Machine-learning estimates, not calculations

An extra C atom between lattice sites and a single C atom replacing O side by side in α-quartz SiO2 was studied in ML-estimated HSE06 (remark: shallow levels aren't counted), where its ε(+1/0) − E_V equals 3.74 eV. Within ML-predicted HSE06, the W_Hf substitutional defect paired with Lu on the Hf sublattice at nearest-neighbour distance in HfZrO4 (space group Pc) (an ordered alloy) (remark: shallow levels aren't counted) is found to have a thermodynamic -4/-5 level above the valence band of 5.44 eV. One Au atom in place of a host Si atom with the Pd_Si substitutional defect as its nearest neighbour in silicon was studied in ML-predicted HSE06 (remark: shallow levels aren't counted), where its transition level above valence band (-1/-2) equals 1.08 eV. The nearest-neighbour pair of one Si atom in place of a host Ti atom and the V_Ti defect in anatase TiO2 (space group I41/amd) was studied in surrogate HSE06 (remark: shallow levels aren't counted), where its +1/0 level, VBM-referenced equals 0.83 eV. A single F interstitial as a nearest neighbour of one Co atom in an interstitial position in beta-Ga2O3 (space group C2/m) was studied in ML-predicted HSE06 (remark: shallow levels aren't counted), where its (+2/+1) level measured from the valence band maximum equals 0.61 eV. The F_N-Ni_i pair in α-GaN was studied in surrogate HSE06 (remark: shallow levels aren't counted), where its +3/+2 level relative to the VBM equals 0.38 eV. Within ML-estimated HSE06, Fe substituting for Al next to interstitial Na in wurtzite AlN (remark: shallow levels aren't counted) is found to have a ε(0/-1) above the valence band maximum of 5.53 eV. Within ML-predicted HSE06, a nearest-neighbor pair of an extra, interstitial O atom and F replacing an O atom in cubic In2O3 (remark: shallow levels aren't counted) is found to have a +2/+1 thermodynamic level (from VBM) of 0.48 eV. The As_Al-Mg_Al complex in α-Al2O3 was studied in ML-estimated HSE06 (remark: shallow levels aren't counted), where its transition level for -1/-3 relative to the VBM equals 6.39 eV. B replacing a Hf atom next to a Cu atom at an interstitial site in monoclinic HfO2 was studied in estimated HSE06 (remark: shallow levels aren't counted), where its E(-1/-2) − E_VBM equals 4.8 eV. In on the Zn site paired with substitutional Nb on the Zn sublattice in wurtzite ZnO (space group P63mc) was studied in ML-estimated HSE06 (remark: shallow levels aren't counted), where its transition level above valence band (+3/+2) equals 1.56 eV. Within ML-HSE06, As on Ge's site next to Lu on Ge's site in rutile GeO2 (space group P42/mnm) (remark: shallow levels aren't counted) is found to have a E(+1/0) − E_VBM of 0.32 eV. Interstitial Li in the first coordination shell of the C-on-S substitution in 2H-MoS2 (space group P63/mmc) was studied in ML-HSE06 (remark: shallow levels aren't counted), where its ε(+1/0) above the valence band maximum equals 0.17 eV. Within surrogate HSE06, Hf on Zn's site next to Zr on Zn's site in crystalline InGaZnO4, with Ga and Zn ordered in rows (remark: shallow levels aren't counted) is found to have a transition level above valence band (+3/+2) of 2.85 eV. Within ML-predicted HSE06, the nearest-neighbour pair of La substituting for W and the S monovacancy in 2H-WS2 (remark: shallow levels aren't counted) is found to have a ε(+1/0) − E_V of 0.3 eV. Within estimated HSE06, a La_Hf substitution paired with substitutional Te on the O sublattice in hafnon, HfSiO4 (remark: shallow levels aren't counted) is found to have a -1/-2 ionization level above the VBM of 6.97 eV. A nearest-neighbor pair of a H_i interstitial and a Ba_Zr substitution in monoclinic ZrO2 was studied in surrogate HSE06 (remark: shallow levels aren't counted), where its (+1/-1) level measured from the valence band maximum equals 1.44 eV. Within ML-HSE06, Cl substituting for O adjacent to a vacancy on the O sublattice in MgO (space group Fm-3m) (remark: shallow levels aren't counted) is found to have a +1/0 charge-state transition energy above the VBM of 6.4 eV. Within ML-predicted HSE06, the nearest-neighbour configuration of an interstitial Ni atom and interstitial Ni in SiGe, ordered as zinc blende (the real alloy is random) (remark: shallow levels aren't counted) is found to have an energy of the +1/0 transition above the valence band top of 0.07 eV. Within ML-estimated HSE06, Cl at an interstitial site and the Ta-on-Ce substitution side by side in ceria (CeO2) (remark: shallow levels aren't counted) is found to have a +1/0 ionization level above the VBM of 2.54 eV. Within ML-HSE06, the Ag_Cu substitutional defect and an interstitial F atom side by side in Cu2O (space group Pn-3m) (remark: shallow levels aren't counted) is found to have a position of the 0/-1 level above the VBM of 0.59 eV. Within ML-estimated HSE06, the first-neighbour pair formed by Zr occupying one Ti site and substitutional W on the Sr site in tetragonal SrTiO3 (space group I4/mcm) (remark: shallow levels aren't counted) is found to have a +4/+3 level, VBM-referenced of 1.82 eV. Within ML-predicted HSE06, the 1NN complex of Na occupying one Zn site with the Ni interstitial in ZnTe (space group F-43m) (remark: shallow levels aren't counted) is found to have a location of ε(+1/0) above the valence band edge of 0.54 eV. A complex of fluorine at a carbon site and a chromium interstitial in 4H-SiC was studied in ML-HSE06 (remark: shallow levels aren't counted), where its transition level above valence band (+3/+2) equals 0.44 eV.